Estimates, from a fitted model

# ML-estimated volume per atom [Å^3]; ML-estimated enthalpy of formation [eV/atom]; ML-estimated highest phonon frequency [THz]; ML-estimated bulk modulus [GPa]
NaSrFe2F9, 13.47 -3.02 18.7 54
GaGeNaO4, 13.95 -2.14 26.0 57
N3Sr2 [Cmce, orthorhombic], 17.64 -0.62 44.7 63
Er2S4Zn, 23.3 -1.96 10.5 74
Ba2Zn2O2TeSe, 23.7 -1.94 17.4 54
C2F6GeO6Se2, 14.48 -1.47 41.9 14.4
Ni3W, 11.87 -0.08 8.22 245
CrCsNaO4, 17.98 -2.06 28.0 27.3
Cu2GaNa, 16.46 -0.07 7.86 56
Cs6CdTe4, 48.2 -1.16 3.97 13.0
Rh2Mn0.25Mg0.75Ge, 14.33 -0.65 10.0 178
Ba4Sc3Sn13, 29.1 -0.65 5.68 42.6
AgO3Se, 14.06 -0.65 23.8 45.4
GeIn4K2Se10Sr, 29.5 -0.96 8.56 22.3
IO4PrY2 [P4/mmm, tetragonal], 18.12 -3.52 17.9 74
H6MgO6Si, 8.19 -1.82 108 54
C4H6Cl2N2OAs, 12.32 -0.17 96.2 11.3
Cl6NaSrYb, 26.9 -2.56 8.17 25.6
Ag2Cl2K2O6Pb, 17.65 -0.73 22.7 32.9
B6Nb, 8.52 -0.17 34.4 209
CInLu3, 21.3 -0.70 11.3 101
Ge3In2Mn3S12, 22.3 -0.74 12.2 42.7
Fe4GaNi3O12, 9.85 -1.60 19.7 203
Eu0.03Y0.97PO4, 12.00 -3.43 32.0 145
TeBr4, 35.4 -0.39 6.79 10.4
BaO8V2Zn2, 14.61 -2.48 28.4 61
Bi15Cs7O30SrY2, 19.91 -1.66 20.0 34.9
I12SiTe2, 42.7 -0.19 9.67 10.2
Ca2H2C7O6, 11.60 -1.18 95.6 39.7
Ba2CeN6Nb2, 16.00 -1.37 24.4 114
Ba5Sn2N6, 21.0 -0.65 18.0 63
Rh2Er3Ge3, 19.26 -0.99 7.41 114